BaTlCl₆ [C2, no. 5], at 300 K by ML-r2SCAN+rVV10 → isochoric heat capacity 1.31 MJ/(m³ K)
LaBi₃V₄O₁₆ [C222, no. 21] by ML-r2SCAN shifted to the HSE06 gap → refractive index at 589 nm (along c) 2.38
MnRh₅W₂ [I4/mmm, no. 139] by ML-r²SCAN → reflectance (450 nm) 65.0 %
Cs₃KCd₂F₉ [P3̄m1, no. 164] by ML-r²SCAN → resistivity times mean free path along best axis 104 ×10⁻¹⁶ Ω m²
tetragonal HgCdTe₂(001) [zincblende (100)]/body-centered cubic Ag₃PO₄(100) stack by ML-r2SCAN+rVV10 → shortest distance across 2.34 Å
rubidium silicide [I4₁/acd, no. 142] by ML-HSE06 → predicted least direct gap 1.91 eV
Sc₅SeTe₅ [C2/m, no. 12] by ML-r²SCAN → universal anisotropy index 0.68
Sr₂RuSi [P4/mmm, no. 123] by ML-r²SCAN → bulk over shear modulus 1.82
Fe₃RhB₄ [Pm, no. 6] by ML-r²SCAN → lowest plasma frequency 1.95 eV
Mn₈ZnCdS₁₆ [Imma, no. 74] by ML-r²SCAN → interband ε2 (2 eV) 7.7
Np2Pt2Cd [P4/mbm] by ML-r²SCAN → absorption of a small sphere in water (700 to 1350 nm) 5.31 μm²/μm³
amorphous Te41Ti33Bi26 oxide by ML-r2SCAN+rVV10 (remark: a learned potential made the glass) → mean coordination of the cations 4.96